A fitted model's guesses for materials that may not exist (not calculations):

ML-DFT-r2SCAN run on Ir4B (P63/mmc) finished: bulk modulus = 332 GPa
ML-DFT (LDA) run on Ta5N6 (C2/m) finished: bulk modulus = 338 GPa